Surrogate-model predictions

We ran ML-r2SCAN+rVV10 on Pnma ZrPtGe(001) on R-3m Sr2NI(11-20) (remark: this method failed a lab check: work of separation) and found that its ideal work of separation (W_sep) is 1.17 J/m².
We ran ML-r2SCAN+rVV10 on the hexagonal Ti₂AlN(0001)/tetragonal Mo₂N(101) interface and found that its ideal work of separation (W_sep) is 4.67 J/m².
We ran ML-r2SCAN+rVV10 on P6322 Ni3N(0001) on P4/mmm FePt(101) and found that its ideal work of separation (W_sep) is 4.45 J/m².
When I4/mmm WSi2(001) on P4/nmm ZrS(001) is calculated with ML-r2SCAN+rVV10, the ideal work of separation (W_sep) is 1.61 J/m².
When the hexagonal Re(101̄0)/cubic Rh(100) interface is calculated with ML-r2SCAN+rVV10, the ideal work of separation (W_sep) is 5.75 J/m².
When YSi(111) (CrB structure) covered by CuAu(101) is calculated with ML-r2SCAN+rVV10 (remark: this method has passed no lab check, and failed one on pairs that react), the separation work is 2.21 J/m².
We ran ML-r2SCAN+rVV10 on the cubic PbTe(110)/rhombohedral RbLaS₂(101̄4) interface and found that its ideal work of separation (W_sep) is 0.46 J/m².
We ran ML-r2SCAN+rVV10 on the cubic ThSe(100)/orthorhombic BaB₂Se₆(001) interface (remark: this method failed a lab check: work of separation) and found that its ideal work of separation (W_sep) is 0.57 J/m².
When P-3m1 NiTe2(0001) on Fm-3m Na2S(111) is calculated with ML-r2SCAN+rVV10 (remark: this method failed a lab check: work of separation), the ideal work of separation (W_sep) is 0.31 J/m².
When the hexagonal Hf(0001)/cubic CuAu₃(100) interface is calculated with ML-r2SCAN+rVV10, the ideal work of separation (W_sep) is 4.36 J/m².
We ran ML-r2SCAN+rVV10 on Fm-3m Rh2P(100) on Fd-3m CoAl2O4(100) (remark: this method failed a lab check: work of separation) and found that its ideal work of separation (W_sep) is 2.15 J/m².
We ran ML-r2SCAN+rVV10 on the cubic Al(110)/cubic CoCr₂O₄(100) interface (remark: this method failed a lab check: work of separation) and found that its ideal work of separation (W_sep) is 2.67 J/m².
We ran ML-r2SCAN+rVV10 on the hexagonal Hf(0001)/tetragonal LaOF(001) interface (remark: this method failed a lab check: work of separation) and found that its ideal work of separation (W_sep) is 1.61 J/m².
When the hexagonal ZrTe(101̄0)/cubic YPd₃(100) interface is calculated with ML-r2SCAN+rVV10, the ideal work of separation (W_sep) is 1.76 J/m².
We ran ML-r2SCAN+rVV10 on MgWO₄(1̄11) (wolframite structure) covered by CoAl(110) (remark: this method failed a lab check: a work of adhesion's change between two substrates) and found that its separation work is 1.14 J/m².
When the orthorhombic PtSi(101)/orthorhombic PtGe(101) interface is calculated with ML-r2SCAN+rVV10, the ideal work of separation (W_sep) is 3.19 J/m².
When Pnma LaBO3(100) on P-3m1 HfSe2(0001) is calculated with ML-r2SCAN+rVV10, the ideal work of separation (W_sep) is 0.36 J/m².
We ran ML-r2SCAN+rVV10 on Pm-3m TmMg(110) on Pnnm NiSb2(010) and found that its ideal work of separation (W_sep) is 2.63 J/m².
When the monoclinic TiO(201̄)/tetragonal PrOI(001) interface is calculated with ML-r2SCAN+rVV10 (remark: this method failed a lab check: work of separation), the ideal work of separation (W_sep) is 0.54 J/m².
When P-31m Li2ZrF6(10-11) on Immm Na2PtO2(011) is calculated with ML-r2SCAN+rVV10, the ideal work of separation (W_sep) is 0.33 J/m².
When the cubic LiF(100)/orthorhombic LaLuO₃(100) interface is calculated with ML-r2SCAN+rVV10, the ideal work of separation (W_sep) is 0.67 J/m².
We ran ML-r2SCAN+rVV10 on the tetragonal TaRu(101)/cubic ScPd₃(110) interface and found that its ideal work of separation (W_sep) is 4.01 J/m².
When the orthorhombic V₆Si₅(011)/cubic YIr₂(110) interface is calculated with ML-r2SCAN+rVV10, the ideal work of separation (W_sep) is 4.31 J/m².
We ran ML-r2SCAN+rVV10 on TiSi(001) (FeB structure) covered by Cu₃Au(111) (remark: this method has passed no lab check, and failed one on pairs that react) and found that its separation work is 2.83 J/m².